Estimated by a model fitted to DFT

compound & space group & case & functional & result \\
\hline
β-Ga2O3 & - & Mo substituting for Ga directly beside one Cl atom in place of a host O atom & ML-estimated HSE06 & binding energy (positive if they attract) (Cl_O(+1) + Mo_Ga(+1) → Cl_O–Mo_Ga(+2)) -0.56 eV \\
cubic Y2O3 & Ia-3 & Al substituting for Y and the As-on-Y substitution on neighbouring sites & estimated HSE06 & fixed-charge binding energy (q = 0) 0.58 eV \\
monoclinic HfO2 & P21/c & substitutional La on the Hf sublattice beside an As_O substitution & ML-estimated HSE06 & stabilization energy of the pair in As_O(0) + La_Hf(-1) → As_O–La_Hf(-1) 0.43 eV \\
4H-SiC & - & interstitial F paired with Bi on the C sublattice at nearest-neighbour distance & surrogate HSE06 & pair binding energy at total charge +2 0.5 eV \\
A-type La2O3 & - & Al on La's site next to Si on O's site & ML-HSE06 & energy released by the reaction Al_La(0) + Si_O(+2) → Al_La–Si_O(+2) 1.73 eV \\
cubic GaP & - & In on Ga's site next to Mn on Ga's site & estimated HSE06 & fixed-charge binding energy for In_Ga(0) + Mn_Ga(-1) → In_Ga–Mn_Ga(-1) 0.04 eV \\
wurtzite ZnO & P63mc & substitutional Ga on the Zn site next to the Cr interstitial & estimated HSE06 & defect-pair binding energy for Ga_Zn(+1) + Cr_i(+1) → Ga_Zn–Cr_i(+2) -0.55 eV \\
alpha-GaN & - & Al on Ga's site next to Br on N's site & estimated HSE06 & binding energy (attraction positive) for Al_Ga(0) + Br_N(+2) → Al_Ga–Br_N(+2) 0 eV \\
zinc-blende GaAs & - & H at an interstitial site directly beside one K atom in an interstitial position & estimated HSE06 & binding energy associated with H_i(+1) + K_i(+1) → H_i–K_i(+2) -0.13 eV \\
ZnTe & F-43m & B on Zn's site next to N on Te's site & ML-estimated HSE06 & energy gain upon B_Zn(-1) + N_Te(-1) → B_Zn–N_Te(-2) 0.15 eV \\
silicon & - & Fe atom occupying a Si site paired with a F interstitial & surrogate HSE06 & binding energy (positive if they attract) (Fe_Si(0) + F_i(-1) → Fe_Si–F_i(-1)) 0.64 eV \\
bulk 2H-WS2 & - & N_i-Na_i complex & surrogate HSE06 & neutral complex dissociation energy 1.61 eV \\
diamond-cubic Ge & Fd-3m & Be-on-Ge substitution and S on the Ge sublattice side by side & ML-HSE06 & binding energy when E_F lies at the valence band's top 1.41 eV \\
wurtzite AlN & - & one N atom in an interstitial position as a nearest neighbour of substitutional As on the N site & ML-predicted HSE06 & energy lowering upon pairing, As_N(0) + N_i(-3) → As_N–N_i(-3) 0.45 eV \\
theta-Al2O3 & - & In on Al's site next to Se on O's site & ML-estimated HSE06 & binding energy (positive if they attract) (Fermi level at the conduction band's bottom) 0.16 eV \\
rhombohedral LaAlO3 & R-3c & Sb on La's site next to interstitial vanadium (V, which isn't a vacancy) & ML-predicted hybrid DFT (HSE06) & association energy for n-type limit, E_F = E_c (isolated defects minus complex) 1.6 eV \\
SiGe, ordered as zinc blende (the real alloy is random) & - & Ag_Ge substitution next to boron on the germanium site & ML-predicted HSE06 & charge-conserving binding energy for Ag_Ge(-1) + B_Ge(-1) → Ag_Ge–B_Ge(-2) -0.02 eV \\
rutile (TiO2) & - & complex of an As atom occupying a Ti site and F on the O site & surrogate HSE06 & E_B (neutral) 0.63 eV \\
bixbyite In2O3 & Ia-3 & Ba_In-Si_In pair & ML-predicted HSE06 & energy gain upon Ba_In(-1) + Si_In(+1) → Ba_In–Si_In(0) 0.97 eV \\
zinc-blende ZnSe & F-43m & 1NN complex of Ge occupying one Zn site with an interstitial H atom & ML-HSE06 & binding energy evaluated at the conduction band's bottom -0.26 eV \\
C & Fd-3m & Cl atom at an interstitial site beside a C interstitial & ML-predicted HSE06 & neutral complex dissociation energy 4.43 eV \\
molybdenite (MoS2) & P63/mmc & Na_Mo substitutional defect immediately neighbouring one H atom in an interstitial position & surrogate HSE06 & energy released by the reaction Na_Mo(-3) + H_i(+1) → Na_Mo–H_i(-2) 1.89 eV \\
CuAu-I ordered InGaAs2 & P-4m2 & N-on-As substitution immediately neighbouring the Be-on-In substitution, an ordered alloy & ML-HSE06 & charge-conserving binding energy for Be_In(-1) + N_As(0) → Be_In–N_As(-1) -0.29 eV \\
ZB InP & - & As on In's site next to Ta on In's site & ML-predicted HSE06 & E_B (neutral) 0.37 eV \\